ordered Mn₂Si₀.₈₇₅Ge₀.₁₂₅O₄ (P1) by ML-r2SCAN+U -> predicted band gap 2.44 eV
Tl₂MnTeO₆ (R3) by ML-r2SCAN+rVV10 -> predicted band gap 1.25 eV
NaPd₂Tl (Pmma) by ML-r2SCAN -> predicted band gap 0.00 eV
SnTa2O7 (Pnna) by ML-r2SCAN+rVV10 -> predicted band gap 3.29 eV
Ag2HfTeO6 (R3) by ML-r2SCAN -> predicted band gap 1.28 eV
NaIr(SO₄)₂ (C2/m) by ML-r2SCAN0 -> predicted band gap 5.01 eV
MnCo₂Al₂B (I-42m) by ML-r2SCAN -> predicted band gap 0.00 eV
nickel(II) molybdate (P2/c) by ML-r2SCAN+U -> predicted band gap 2.41 eV
Ca2Pd2Ge (Immm) by ML-r2SCAN+rVV10 -> predicted band gap 0.00 eV
KTlBr4 (Pnma) by ML-r2SCAN+rVV10 -> predicted band gap 2.06 eV
CaIr2Sn2 (P4/nmm) by ML-r2SCAN -> predicted band gap 0.00 eV
YYb(OH)2Br2 (P3m1) by ML-r2SCAN -> predicted band gap 0.17 eV